| formula | space group | functional | dE_g/dP [meV/GPa] |
|---|---|---|---|
| TiP7O12 | P1 | ML-r2SCAN+U | -46 |